crystal & symmetry & theory & result \\
\hline
CsKGa₂O₄ & Pbca, #61 & ML-r2SCAN & electronic permittivity 3.07 \\
LiAuGe₂Cl₆ & Pa-3, #205 & ML-r2SCAN & electronic permittivity 3.31 \\
RbLiZnO₂ & I-4m2, #119 & ML-r2SCAN & electronic permittivity 3.31 \\
Sr₂Hf₇ZrS₂₁ & P-3m1, #164 & ML-HSE06 & electronic permittivity 5.77 \\
BaScLiSe3 & Cmcm & ML-HSE06 & electronic permittivity 6.03 \\
NaAlP₂S₆ & Fdd2, #43 & ML-r2SCAN & electronic permittivity 4.30 \\
TlCdSbS₃ & Cmce, #64 & ML-HSE06 & electronic permittivity 7.92 \\
Sr₃Al₄Ga₂O₁₂ & P-3m1, #164 & ML-HSE06 & electronic permittivity 2.83 \\
Sr₆AlGa₃N₈ & P3m1, #156 & ML-HSE06 & electronic permittivity 5.25 \\
KSc3GeSe5S & Cc & ML-r²SCANh & electronic permittivity 7.19 \\
BaW(PO₄)₂ & C2/m, #12 & ML-HSE06 & electronic permittivity 3.02 \\
BaBi2Te4 & R-3m & ML-HSE06 & electronic permittivity 13.8 \\
K2Si4O9 & P-1 & ML-HSE06 & electronic permittivity 2.27 \\
BeAl₂Se₄ & I-4, #82 & ML-HSE06 & electronic permittivity 5.54 \\
CsBiNb₂O₇ & P4/mmm, #123 & ML-r2SCAN & electronic permittivity by r2SCAN 5.02 \\
Cu2S & Pn-3m & ML-r2SCAN & electronic permittivity 6.88 \\
CaS2O5 & P-1 & ML-r2SCAN & electronic permittivity 2.75 \\
CaIn₂F₈ & C2/m, #12 & ML-HSE06 & electronic permittivity 2.19 \\
Be2Te3O8 & C2/c & ML-r2SCAN & electronic permittivity 3.82 \\
SrCa2SiN3 & R-3 & ML-HSE06 & electronic permittivity 5.16 \\
MnAl₂Te₄ & P-42m, #111 & ML-r²SCAN+rVV10 and HSE06 & electronic permittivity 6.85 \\
SmClO₅ & C2/c, #15 & ML-HSE06 & electronic permittivity 2.71 \\
K₆FeAs₃P₄C₃O₂₅ & P2₁/m, #11 & ML-HSE06 & electronic permittivity 2.52 \\
InBiS₃ & R-3c, #167 & ML-r2SCAN & electronic permittivity 9.7 \\
Hg4Ga2Te6IBr & Cm & ML-r2SCAN & electronic permittivity by r2SCAN 8.6 \\
Sr₈CuAsO₁₁ & C2, #5 & ML-r2SCAN & electronic permittivity by r2SCAN 3.79 \\
Ac₂LaGa₃O₉ & Pnnm, #58 & ML-HSE06 & electronic permittivity 4.09 \\
Sr2ZnIn4Ge2P8N22 & P1 & ML-r²SCANh & electronic permittivity 4.68 \\
FrCsH2S2O8 & P21/m & ML-r2SCAN & electronic permittivity 2.31 \\
ThCo3HgCl12 & R-3 & ML-HSE06 & electronic permittivity 3.29 \\
NbAu2PS4 & I222 & ML-HSE06 & electronic permittivity 6.94 \\
AsSbS₃ & Ima2, #46 & ML-r²SCAN and r²SCAN+rVV10 & electronic permittivity 7.21 \\